Machine-learning estimates for real and hypothetical materials:

At the ML-r2SCAN shifted to the HSE06 gap level, InAlO2 in P41, #76 shows a birefringence at 589 nm of 0.76.